Formula	Space group	Case	Functional	Remark	Result
GaInP<sub>2</sub>(001) surface	P-4m2, no. 115	from the bulk band edges	ML-r2SCAN	-	E<sub>vac</sub> − E<sub>VBM</sub> 5.00 eV
Hg0.4375Cd0.5625Se/Zn0.1875Mg0.8125S0.625Te0.375 on InP(001)	-	-	ML-HSE06 + spin-orbit coupling	this method failed a lab check	valence band step from the second layer to the first layer 0.22 eV
K<sub>2</sub>Ba<sub>6</sub>Ge<sub>4</sub>Te<sub>5</sub>	C2, no. 5	K-site vacancy	ML-r²SCAN with HSE06 band edges	further charges may be stable	acceptor ionization energy (-1/0) 0.32 eV
a-SiTeON (28.8 at.% Si, 11.2 at.% Te, 19.8 at.% O and 40.2 at.% N)	-	-	ML-r²SCAN+rVV10	a learned potential made the glass	formation energy per atom -1.28 eV/atom
CsNa<sub>2</sub>BN<sub>2</sub>	I4/mmm, no. 139	-	ML-evGW0	-	predicted energy band gap 4.44 eV
BaSr<sub>7</sub>Eu<sub>4</sub>Y<sub>4</sub>O<sub>20</sub>	Pbcn, no. 60	-	ML-r²SCAN+U	-	predicted energy band gap 0.86 eV
Na<sub>2</sub>FeP<sub>4</sub>	P2<sub>1</sub>, no. 4	-	ML-r2SCAN	-	shear modulus G 25.9 GPa
Ba<sub>2</sub>Ni<sub>4</sub>AsP<sub>3</sub>	P-4m2, no. 115	-	ML-r2SCAN	-	shear modulus G 44.3 GPa
a-S-P-Ba (32 at.% P and 31 at.% Ba, balance S)	-	-	ML-r²SCAN+rVV10	a learned potential made the glass	volumetric mass density 4.28 g/cm^3
ReSi/3C-SiC(110) interface	-	-	ML-r²SCAN with HSE06 band edges	this method failed a lab check	Schottky barrier to the conduction band 0.57 eV
ErAu<sub>2</sub>/Ga<sub>2</sub>AsSb(001) interface	-	-	ML-r2SCAN	-	specific interfacial energy 0.39 J/m2
MgBe<sub>3</sub>AlGaGe<sub>4</sub>As<sub>10</sub>	I-4, no. 82	at 300 K	ML-r2SCAN	-	k<sub>L</sub> (no isotope scattering) 27.9 W/(m·K)
Rb3HgF6	P21/c	-	ML-HSE06	-	predicted energy band gap 1.53 eV
LiIO4·3H2O	P63mc	I vacancy, in the growth that favours it most	ML-r²SCAN with HSE06 band edges	further charges may be stable	energy of defect formation with the Fermi level at the gap centre 6.06 eV
CrCo<sub>3</sub>	P6<sub>3</sub>/mmc, no. 194	-	ML-r2SCAN	-	resistivity ρ at 300 K 19.1 μΩ cm
Ni<sub>17</sub>Al<sub>12</sub>Si<sub>20</sub>	I-43m, no. 217	neutral Ni-site vacancy, Ni-rich	ML-r2SCAN	-	defect formation enthalpy ΔH<sub>f</sub> 0.42 eV